The following values are all machine-learning estimates of the named functional's results, rather than calculations or measurements. Some random noise has been added.

For a single Si atom replacing O directly beside the Si-on-O substitution in SnO2, the neutral binding energy (referenced to the two isolated neutral defects, positive if pairing is favoured) expected from surrogate HSE06 is -1.8 eV.
Surrogate HSE06 predicts the pairing energy (isolated neutral defects minus neutral pair, positive if bound) for substitutional Zr as a nearest neighbour of substitutional Co on the Si site in silicon to be 1.6 eV.
We consider a single Br atom replacing S next to the vanadium interstitial in zinc-blende ZnS, for which the surrogate HSE06 pair binding strength (energy by which the neutral pair lies below its separate neutral constituents) is about 0.3 eV.
When a defect pair in zinc-blende ZnS with C at a site normally held by Zn next to substitutional Mo on the Zn site (remark: all defects neutral) is treated with surrogate HSE06, the defect-pair binding energy is 1.39 eV.
The binding energy (drop in energy from two distant neutral defects to one neutral pair) that surrogate HSE06 assigns to the Be-on-Al substitution with N on the O sublattice as its nearest neighbour in α-Al2O3 is 0.7 eV.
Checked the surrogate HSE06 defect binding energy (pair and separate parts all uncharged, positive means bound) for Cl at an interstitial site captured by a vacancy on the As sublattice in AlAs (F-43m) and got 5.6 eV.
